compound  space group  method  work function φ [eV]
monoclinic Mg4Ag2As5 (30-1)  P2/m  ML-r2SCAN  4.5